ML-r2SCAN with HSE06's shift predicts that amorphous Hf89W11 oxide (remark: a learned potential made the glass; this method failed a lab check) has a predicted Tauc gap of 4.3 eV.

ML-HSE06 gives a (111)-oriented LaMg3MnWO9 surface in P1 (from the bulk band edges) an ionization potential of 6.2 eV.

ML-r2SCAN predicts that Zr3In10Ga3N17 in P-1 has a static dielectric constant of 18.

ML-DD-r2SCANH with spin-orbit coupling predicts that AgInW<sub>2</sub>O<sub>8</sub> in No. 13 has a predicted band gap of 4.0 eV.

ML-r2SCAN predicts that Y2Ni2Zn in Immm has a plasma frequency of 4.0 eV.

ML-r2SCAN gives TiNb<sub>4</sub>Zn<sub>6</sub> in No. 65 a bulk modulus of 139 GPa.

ML-r2SCAN gives CuMgBeAlS<sub>4</sub> in No. 4 a bulk modulus of 79 GPa.

ML-r2SCAN+rVV10 with HSE06 band edges gives a substitutional F impurity at the Te site in MgCdTe<sub>2</sub> in No. 31 (in the growth that favours it most) (remark: further charges may be stable) a formation energy with Fermi level in mid gap of 1.7 eV.

ML-r2SCAN+rVV10 with HSE06 band edges predicts that Ga(010) on top of diamond-type C(110) has an electron barrier of 4.1 eV.

an ML model of the study of adsorption in HSE06 (starting from r2SCAN's structures) predicts that the SiB<sub>3</sub>O<sub>6</sub> (100) surface in No. 205 has an adsorption energy of H by HSE06 of 0.5 eV.

an ML model of a dielectric-dependent hybrid + SOC predicts that a β-AlIn<sub>0.25</sub>Ga<sub>0.75</sub>O<sub>3</sub>/β-(Al<sub>0.75</sub>Ga<sub>0.25</sub>)<sub>2</sub>O<sub>3</sub> heterostructure on a (010) β-Al<sub>0.75</sub>Ga<sub>1.25</sub>O<sub>3</sub> substrate (remark: this method failed a lab check) has a hole barrier from the first layer into the second of 0.1 eV.

ML-r2SCAN+rVV10 gives a neutral Se vacancy defect in LaCdGe<sub>2</sub>AsSe<sub>7</sub> in No. 3 (Se-rich) a formation energy of 1.3 eV.

ML-r2SCAN predicts that Ba<sub>3</sub>MgAs<sub>2</sub>O<sub>9</sub> in No. 164 has a bulk modulus of 138 GPa.

ML-r2SCAN+D3 gives germanium-silicon-selenium glass (46 at.% Ge, 10 at.% Si and 44 at.% Se) (remark: a learned potential made the glass) a predicted gap without tail states of 1.4 eV.

ML-r2SCAN with HSE06 band edges predicts that TiB on F-terminated diamond(001) (remark: this method failed a lab check) has an electron barrier of 0.8 eV.

ML-HSE06 + SOC predicts that an In<sub>0.625</sub>Ga<sub>0.375</sub>As<sub>0.9375</sub>Sb<sub>0.0625</sub>/In<sub>0.625</sub>Ga<sub>0.375</sub>As<sub>0.125</sub>P<sub>0.875</sub> heterostructure on a (001) InP substrate (remark: this method failed a lab check) has an electron barrier from the first layer into the second of 0.4 eV.

ML-r2SCAN predicts that Rh3Mg in Immm has a predicted band gap of 0.0 eV.

ML-r2SCAN gives NaLi<sub>6</sub>SbO<sub>6</sub> in No. 166 a mean electron effective mass of 0.5 electron masses.

ML-r2SCAN gives Lu2HgF8 in C2/m a mean electron effective mass of 0.8 electron masses.

ML-r2SCAN with HSE06's shift predicts that Si<sub>28.1</sub>Al<sub>5.2</sub>Ba<sub>1.4</sub>O<sub>65.3</sub> glass (remark: a learned potential made the glass; this method failed a lab check) has a predicted Tauc gap of 7.0 eV.

ML-r2SCAN+rVV10 gives Ir(001) on NiGe(111) (MnP structure) (remark: this method failed a lab check) a work of separation of 4.1 J/m².

ML-r2SCAN gives TiV<sub>6</sub>Mn<sub>2</sub> in No. 12 a plasma frequency of 4.0 eV.

ML-r2SCAN+rVV10 with HSE06 band edges predicts that the ZrSiSe/phosphorene monolayer junction (remark: this method failed a lab check) has an electron barrier of 0.9 eV.

ML-PBEsol + SOC gives Zr<sub>6</sub>Zn<sub>8</sub>Cu<sub>4</sub>Se<sub>3</sub> in No. 24 a resistivity at 300 K of 88 μΩ cm.